Approximate values from a learned model for materials that may not exist:

monolayer Sb2Te3 on Ca2N was studied in ML-r2SCAN+rVV10, where its unrelaxed W_sep equals 2.0 J m-2.
Within ML-r2SCAN meta-GGA, triclinic I4Nb2Se3Te (012) in #1 is found to have a specific surface energy of 0.1 J m-2.
Within ML-r2SCAN meta-GGA, tetragonal As2CaPd2 (111) in #129 is found to have a specific surface energy of 0.8 J m-2.
Within ML-r2SCAN+rVV10, the LaCuOSe(100) (P4/nmm)/Ba2ZrO4(001) (I4/mmm) interface (remark: this method failed a lab check) is found to have an ideal work of separation of 0.9 J m-2.
Within ML-r2SCAN with HSE06 band edges, a N_C center in antifluorite beryllium carbide (remark: further charges may be stable) is found to have a transition level ε(+1/0) measured from the VBM of 1.9 eV.
Within ML-r2SCAN meta-GGA, orthorhombic B2IrPt in #51 is found to have a bulk modulus of 273 GPa.
Within ML-r2SCAN meta-GGA, monoclinic CaF4LaO4PZn in #5 is found to have a bulk modulus of 98 GPa.
Within ML-r2SCAN meta-GGA, the amorphous HfO2–crystalline IrMo interface, with 7 interfacial O atoms per nm² (remark: a learned potential made the glass) is found to have a rigid work of separation of 2.7 J m-2.